CuF8Pt3 in Pm, no. 6 by ML-r2SCAN+U and PBEsol+U => static dielectric constant ε_0 7.1
Ta2Zn6Ga2Ge3O20 in C2/c by ML-r2SCAN meta-GGA => static dielectric constant ε_0 16.6
C3CsMgN3 in Fd-3m, no. 227 by ML-r2SCAN+U and HSE06 => static dielectric constant ε_0 5.85
ordered In0.125Al0.875Sb in C2, no. 5 by ML-r2SCAN and r2SCAN+rVV10 => static dielectric constant ε_0 12.0
B12Cs3H12I in R-3m, no. 166 by ML-r2SCAN meta-GGA => static dielectric constant ε_0 5.56
magnesium hydride in P42/mnm, no. 136 by ML-r2SCAN meta-GGA => static dielectric constant ε_0 8.4
maleevite (B2BaO8Si2) by ML-r2SCAN meta-GGA => static dielectric constant ε_0 7.3
B22P4S3 in R-3m, no. 166 by ML-r2SCANh => static dielectric constant ε_0 6.8
FLa4Na5O16Si4 in I-4, no. 82 by ML-r2SCAN meta-GGA => static dielectric constant ε_0 13.9
AuAsO4 in C2/c by ML-r2SCAN meta-GGA => static dielectric constant ε_0 5.89
lithium metaborate in P3121, no. 152 by ML-r2SCAN meta-GGA => static dielectric constant ε_0 7.2
Sr2ZnSb2 in Ibam by ML-r2SCAN and r2SCAN+rVV10 => static dielectric constant ε_0 17.8